# A fitted model's guesses for materials that may not exist

β-Al1.5In0.25Ga0.25O3/β-Al0.25In0.25Ga1.5O3 on β-Ga2O3(010) / an ML model of a dielectric-dependent hybrid + spin-orbit coupling (remark: this method failed a lab check) / conduction band step from β-Al1.5In0.25Ga0.25O3 to β-Al0.25In0.25Ga1.5O3: -0.97 eV
(10-11) FeNdO3 surface in R-3c, rhombohedral / ML-r²SCAN+U (remark: 4f levels left out) / E_vac − E_VBM: 5.17 eV